Machine-learning estimates, not calculations

tetragonal zirconia (P4$_{2}$/nmc, #137), diffusion of interstitial tungsten, 2+ charge state
functional: estimated r2SCAN
migration barrier: 2.13 eV

AlN (aluminum nitride), iron atom occupying an aluminum lattice site paired with a titanium atom occupying an aluminum lattice site
functional: ML-estimated HSE06
remark: shallow levels aren't counted
transition level above valence band (0/-1): 4.06 eV

4H-silicon carbide, sulfur atom occupying a silicon lattice site paired with the copper interstitial
functional: estimated HSE06
binding energy (positive if they attract) (Fermi level at the valence band's top): -0.87 eV

A-lanthanum oxide, gallium atom occupying a lanthanum lattice site paired with an oxygen vacancy defect
functional: ML-estimated HSE06
remark: shallow levels aren't counted
transition level above valence band (+1/0): 3.86 eV

HfZrO$_{4}$ (HZO) (Pc, #7), aluminum atom occupying a zirconium lattice site paired with the iron interstitial, an ordered alloy
functional: ML-estimated HSE06
binding energy (positive if they attract) (Fermi level at mid-gap): 0.94 eV

C-type yttrium oxide, carbon atom occupying an yttrium lattice site paired with a titanium atom occupying an yttrium lattice site
functional: estimated HSE06
remark: shallow levels aren't counted
transition level above valence band (-1/-3): 4.61 eV

2H-molybdenum disulfide, magnesium atom occupying a molybdenum lattice site paired with a magnesium atom occupying a molybdenum lattice site
functional: ML-estimated HSE06
remark: shallow levels aren't counted
transition level above valence band (0/-1): 0.37 eV

θ-alumina (C2/m, #12), diffusion of interstitial lutetium, 1+ charge state
functional: estimated r2SCAN
migration barrier: 1.53 eV